Task: estimate the ML-r²SCAN+rVV10 result for C3H8NO6PZn (space group P21/c).
Answer: effective mass of holes 8.7 m_e

Task: estimate the ML-r2SCAN meta-GGA result for TiNbPdAu (space group P4mm).
Answer: compression modulus 179 GPa

Task: estimate the ML-r2SCAN meta-GGA result for amorphous Co76Y18Hf6 (remark: a learned potential made the glass).
Answer: mass density (ρ) 8.01 g/cc

Q: What does ML-r²SCAN on a learned potential's paths give for Ge migration by the vacancy mechanism in Ge (space group Fm-3m) (path: the easiest)?
A: The activation barrier for hopping is 0.28 eV.

Task: estimate the ML-r²SCAN+rVV10 with HSE06 band edges result for the Ni(100)/monolayer PtTe2 contact (remark: this method failed a lab check).
Answer: barrier height Φ_Bn 0.99 eV

Q: What does ML-r²SCAN with HSE06 band edges give for Al on Hf's site in HfSiO4 (space group I41/amd) (remark: further charges may be stable)?
A: The E(0/−) - E_VBM is 1.19 eV.

Q: What does ML-G0W0 with spin-orbit coupling give for Mg2BCl6 (space group C2/m)?
A: The estimated bandgap is 6.31 eV.

Q: What does ML-r²SCAN+rVV10 give for glassy 85.1MgO·14.9Al2O3 (remark: a learned potential made the glass)?
A: The E-modulus is 128 GPa.

Q: What does ML-r²SCAN+U give for BaCrZr(PO4)3 (space group R3c)?
A: The enthalpy of formation is -2.97 eV per atom.

Task: estimate the ML-r²SCAN with HSE06 band edges result for TaNi2Ga on AlSb(110) (remark: this method failed a lab check).
Answer: barrier height Φ_Bn 0.84 eV

Q: What does ML-r2SCAN meta-GGA give for Mn3Pd on top of a-SiO2 (remark: a learned potential made the glass)?
A: The ideal work of separation with unrelaxed surfaces is 0.63 J/m².

Q: What does ML-DD-RSH-CAM give for Se vacancy in IrPSe (space group P213) (remark: further charges may be stable)?
A: The E(+/0) - E_VBM is 0.81 eV.

Task: estimate the ML model of a dielectric-dependent hybrid + SOC result for the PbTiO3/PbTi0.75Ge0.25O3 heterojunction, strained to PrScO3 (001) (remark: this method failed a lab check).
Answer: ΔE_v (PbTiO3 relative to PbTi0.75Ge0.25O3) 0.10 eV

Q: What does ML-HSE06 + SOC give for In0.4375Ga0.5625As0.5625P0.4375/In0.125Al0.875P on GaAs(001) (remark: this method failed a lab check)?
A: The ΔE_c (In0.125Al0.875P relative to In0.4375Ga0.5625As0.5625P0.4375) is -0.07 eV.

Q: What does ML-HSE06 hybrid DFT give for RaZn3Se3S (space group P2/c)?
A: The estimated bandgap is 2.65 eV.

Q: What does ML-HSE06 hybrid DFT give for Cd2TiF6 (space group Pa-3)?
A: The enthalpy of formation is -2.78 eV per atom.